# Machine-learning estimates for known or invented materials

tetragonal Rh-Mo-Al compound Rh2MoAl [P4/mmm, #123] / ML-r2SCAN / shear modulus of elasticity 140 GPa
monoclinic CeP2 (cerium phosphide) [Cc, #9] / ML-r²SCAN+rVV10 / shear modulus of elasticity 51 GPa
tetragonal SrLaSb (strontium lanthanum antimonide) [I4/mmm, #139] / ML-r²SCAN+rVV10 / shear modulus of elasticity 25.8 GPa
tetragonal CaIn2GeP4 [P-42m, #111] / ML-PBEsol / shear modulus of elasticity 16.2 GPa
tetragonal NaCuCdAlS4 [I-4, #82] / ML-r²SCAN+rVV10 / shear modulus of elasticity 15.3 GPa
monoclinic Sc2Ta2C3 (scandium tantalum carbide) [C2/m, #12] / ML-r2SCAN / shear modulus of elasticity 134 GPa
trigonal Sr2ZrNi2Pd3O12 [P31c, #159] / ML-r²SCAN+U / shear modulus of elasticity 42.1 GPa
triclinic LaIn7Se6S6 [P-1, #2] / ML-r²SCAN+rVV10 / shear modulus of elasticity 16.6 GPa
tetragonal BaSrMg2Ge2 (barium strontium magnesium germanide) [P4mm, #99] / ML-r2SCAN / shear modulus of elasticity 28.9 GPa
Al16Co24Ge3 [Cmmm] / ML-r2SCAN / shear modulus of elasticity 117 GPa
monoclinic Cs3KSnO4 (cesium potassium tin oxide) [Cc, #9] / ML-r²SCAN+U / shear modulus of elasticity 10.7 GPa
monoclinic C14H22 [P21/c, #14] / ML-r²SCAN+rVV10 / shear modulus of elasticity 5.7 GPa
Rb2TeO3 [C2/m] / ML-r2SCAN / shear modulus of elasticity 9.9 GPa
tetragonal Sc5Ge3N [I4/mcm, #140] / ML-r²SCAN+rVV10 / shear modulus of elasticity 71 GPa
Hf2GaN [P63/mmc] / ML-r²SCAN+rVV10 / shear modulus of elasticity 115 GPa
triclinic Li8Ba4Mg3Co(PO4)8 [P-1, #2] / ML-r2SCAN / shear modulus of elasticity 45.7 GPa